| Crystal | Symmetry | System | Functional | Remark | Result |
|---|---|---|---|---|---|
| Ba0.56Hf0.44O1.44 glass | - | - | ML-r2SCAN | a learned potential made the glass | low-frequency dielectric constant 15 |
| monolayer ZrNCl on TiTe2 | - | - | ML-r2SCAN+rVV10 | - | work per unit area to rigidly separate the interface 0.2 J m-2 |
| monoclinic ordered Fr2K0.5Na0.5AlO3 | P2_1/c | - | ML-r2SCAN | - | heat of formation -2.1 eV/atom |
| amorphous Zr43Ti41Hf16 oxide | - | - | ML-r2SCAN+rVV10 | a learned potential made the glass | Young's modulus 134 GPa |
| monolayer SnS on graphite | - | - | ML-r2SCAN+rVV10 with HSE06 band edges | this method failed a lab check | electron injection barrier 1.6 eV |
| TiNi2Ga/Si(100) metal-semiconductor junction, with Se segregated at the interface | - | - | ML-r2SCAN with HSE06 band edges | this method failed a lab check | electron injection barrier 0.3 eV |
| triclinic ordered Sr0.5Ca0.5Sm2ScAlO7 | P-1 | - | ML-r2SCAN | without LO-TO splitting | top zone-centre optical mode 749 cm^-1 |
| RbKSnF6 | P-31c | - | ML-r2SCAN | - | effective mass of holes 39 m_e |
| amorphous Mg51Si38Ti11 oxide | - | - | ML-r2SCAN | a learned potential made the glass | estimated Eg including tail states 3.3 eV |
| AgMg(110) on Hf-ended HfB2(0001) (aluminium diboride structure) | - | - | ML-r2SCAN+rVV10 | this method failed a lab check | interface separation energy 3.1 J m-2 |
| Na4Ce3LaS8 | R-3m | - | ML-r2SCAN | - | heat of formation -2.1 eV/atom |
| LiZn2InTe4 | I-42m | (001) surface | ML-r2SCAN | - | surface energy σ 0.4 J m-2 |
| amorphous Ta29Se50Te21 | - | - | ML-r2SCAN | a learned potential made the glass | low-frequency dielectric constant 18 |
| monoclinic Cu2SnO5 | C2/c | - | ML-r2SCAN+rVV10 | - | estimated energy band gap 0.5 eV |
| orthorhombic LaPdSb | Pnma | - | ML-r2SCAN, quasi-harmonic to first order | - | average linear CTE at 300 K (r2SCAN) 14 ppm/K |
| MnFeRuGa | F-43m | neutral Ga vacancy, Ga-rich | ML-r2SCAN | - | E_f 2.6 eV |
| silicon barium oxynitride glass (Si0.9Ba0.1O0.891N0.672) | - | - | ML-r2SCAN | a learned potential made the glass | low-frequency dielectric constant 7.1 |
| a-SiO2/(Dy,Zr)Ox/a-HfO2 (Dy:Zr = 50:50 in the interlayer) | - | - | ML-r2SCAN | a learned potential made the glass; this method failed a lab check; the HfO2 is largely crystalline | gate threshold voltage shift -0.23 V |
| Al0.57Si0.35Sr0.08O1.64 glass | - | - | ML-r2SCAN+rVV10 | a learned potential made the glass | Young's modulus 98 GPa |
| BaSrH4 | P4/nmm | - | ML-r2SCAN | - | clamped-ion dielectric permittivity ε(∞) 3.9 |
| Zr2ScIn4RuRh3 | Pccm | - | ML-r2SCAN | - | shear modulus of elasticity 54 GPa |
| tetragonal Ga2SiTe | I-42d | - | ML-r2SCANh | - | clamped-ion dielectric permittivity ε(∞) 11 |
| InP/Cd0.1875Mg0.8125S0.4375Se0.5625 on InP(001) | - | - | ML-HSE06 with spin–orbit coupling | this method failed a lab check | band offset CBM(second layer) − CBM(first layer) 0.6 eV |
| hexagonal NbO (niobium monoxide) | P-6m2 | - | ML-r2SCAN, quasi-harmonic to first order | - | average linear CTE at 300 K (r2SCAN) 7 ppm/K |
| Ca4NiPt | P4/mmm | - | ML-r2SCAN | - | estimated energy band gap 0.0 eV |
| cubic AuZn(100) on top of cubic GaP(110) | - | - | ML-r2SCAN+rVV10 | this method failed a lab check | work of separation per unit area 1.5 J m-2 |
| tetragonal CaCu8As4 (001) surface | I4/m | - | ML-r2SCAN | - | surface energy σ 0.7 J m-2 |
| triclinic Tl2CoY2S | P-1 | - | ML-r2SCAN+rVV10 | - | shear modulus of elasticity 29 GPa |
| orthorhombic Ta6CrRu5 | Cmmm | - | ML-r2SCAN | - | bulk modulus K 267 GPa |
| tetragonal YbRu4B4 | I4_1/acd | - | ML-r2SCAN | - | shear modulus of elasticity 117 GPa |
| cubic LaAlO3(110) on top of cubic C(111) | - | - | ML-r2SCAN+rVV10 | this method failed a lab check | work of separation per unit area 3.1 J m-2 |
| monoclinic YWN3 | P2_1/m | O substitutional on N | ML-r2SCAN with HSE06 band edges | further charges may be stable | E(+/0) - E_VBM 2.2 eV |